Surrogate-model predictions

[estimated r2SCAN] 4H-SiC, vacancy-mediated vanadium diffusion on the Si sublattice, net charge 0: migration barrier = 4.95 eV
[surrogate r2SCAN] Ge in Fd-3m, interstitial Cl atoms, q = -1, diamond-cubic: kinetic barrier to long-range diffusion = 1.24 eV